These calculated values have been blurred a little, so none is exact

compound & space group & system & method & remark & result \\
\hline
4H-SiC & P63mc & Mg on Si's site next to Sc on Si's site & approximate HSE06 & - & binding energy (positive if they attract) (between neutral defects) -0.22 eV \\
α-aluminium oxide & R-3c, #167 & H_i-Zn_Al & approximate HSE06 & - & transition level above valence band (+2/+1) 0.06 eV \\
monoclinic HfO2 & P21/c & In on Hf's site next to Mg on Hf's site & approximate HSE06 & the host may rearrange around In_Hf–Mg_Hf(+2); the host may rearrange around In_Hf(+1); the host may rearrange around Mg_Hf(+1) & binding energy (positive if they attract) (In_Hf(+1) + Mg_Hf(+1) → In_Hf–Mg_Hf(+2)) 0.77 eV \\
AlN (aluminium nitride) & - & Ga_Al-C_N & approximate HSE06 & - & binding energy (positive if they attract) (C_N(+1) + Ga_Al(0) → C_N–Ga_Al(+1)) 0.35 eV \\
GaN (gallium mononitride) & - & N_i-N_i & approximate HSE06 & at or just beyond a band edge in HSE06 & transition level above valence band (0/-1) 3.06 eV \\
β-gallia & C2/m, #12 & Va_Ga-Ca_Ga & approximate HSE06 & Ca_Ga–v_Ga(+3) can rearrange into a lower defect; the host may rearrange around Ca_Ga–v_Ga(+3); Ca_Ga–v_Ga can rearrange into a lower defect; v_Ga(+2) can rearrange into a lower defect; the host may rearrange around v_Ga(+2); v_Ga can rearrange into a lower defect & binding energy (positive if they attract) (Ca_Ga(+1) + v_Ga(+2) → Ca_Ga–v_Ga(+3)) 1.33 eV \\
HfZrO4 (hafnium zirconate) & Pc, #7 & Y_Hf-Ti_Hf, compositionally ordered alloy & approximate HSE06 & the host may rearrange around Ti_Hf–Y_Hf(+1); the host may rearrange around Ti_Hf(+2); the host may rearrange around Y_Hf(+1) & binding energy (positive if they attract) (Fermi level at the host's own trapped hole's level) -0.32 eV \\
Si (elemental silicon) & - & Zn_Si-P_Si & approximate HSE06 & - & binding energy (positive if they attract) (P_Si(+1) + Zn_Si(-2) → P_Si–Zn_Si(-1)) 1.02 eV \\
InGaZnO4 (indium gallium zinc oxide) & P2/m, #10 & Va_Zn-Va_O, compositionally ordered alloy & approximate HSE06 & - & transition level above valence band (+2/+1) -0.28 eV \\